Ba$_5$SiO$_4$Br$_6$ (#15) was studied in ML-r2SCAN+rVV10, where its Debye temperature equals 213 K.
Y(H$_2$PO$_4$)$_3$ (#5) was studied in ML-DFT (r2SCAN), where its Debye temperature equals 444 K.
CeTl (Pm-3m) was studied in ML-DFT (r2SCAN), where its Debye temperature equals 156 K.
Within ML-DFT (r2SCAN), MgZrSiNi$_2$Po$_3$ (#8) is found to have a Debye temperature of 214 K.